ML estimates for real and hypothetical materials.

At the ML-r²SCAN level, an ErSb/InP(001) Schottky junction shows an interface energy of -0.1 J/m².